* BaP3O8 [P21/m], (1 0 -1) slab: ML-r2SCAN+U E_vac − E_VBM 6.8 eV
* Gd3Y5O12 [R-3], (0001) slab, from the bulk band edges: ML-HSE06 E_vac − E_VBM 5.6 eV